Predictions of a model fitted to DFT for possibly hypothetical materials

Si2O(BO3)2 (Cm) by ML-DD-r2SCANH with spin-orbit coupling => excess of the least direct gap over the band gap by DD-r2SCANH 0.074 eV
ZnCeLuScO6 (Pc) by ML-DD-r2SCANH with spin-orbit coupling => excess of the least direct gap over the band gap by DD-r2SCANH 0.016 eV
ThMg13As3P2N5 (P-62m) by ML-DD-r2SCANH with spin-orbit coupling => excess of the least direct gap over the band gap by DD-r2SCANH 0.028 eV
barium aluminate (Ama2) by ML-DD-r2SCANH with spin-orbit coupling => excess of the least direct gap over the band gap by DD-r2SCANH 0.005 eV
CaCdGe2As4 (I-4) by ML-DD-r2SCANH with spin-orbit coupling => excess of the least direct gap over the band gap by DD-r2SCANH 0.000 eV
CuTaO3 (R-3c) by ML-DD-r2SCANH with spin-orbit coupling => excess of the least direct gap over the band gap by DD-r2SCANH 0.016 eV
Li2CaSnS4 (I-42m) by ML-DD-r2SCANH with spin-orbit coupling => excess of the least direct gap over the band gap by DD-r2SCANH 0.000 eV
antimony(V) oxide (I-4) by ML-DD-r2SCANH with spin-orbit coupling => excess of the least direct gap over the band gap by DD-r2SCANH 0.020 eV
Sr3HfTh2N6 (P4/nmm) by ML-DD-r2SCANH with spin-orbit coupling => excess of the least direct gap over the band gap by DD-r2SCANH 0.019 eV
Zn3O2(CO3) (P21) by ML-DD-r2SCANH with spin-orbit coupling => excess of the least direct gap over the band gap by DD-r2SCANH 0.031 eV
Ca4PbS5 (R-3m) by ML-DD-r2SCANH with spin-orbit coupling => excess of the least direct gap over the band gap by DD-r2SCANH 0.235 eV
Ca2SiSe4 (P21/m) by ML-DD-r2SCANH with spin-orbit coupling => excess of the least direct gap over the band gap by DD-r2SCANH 0.038 eV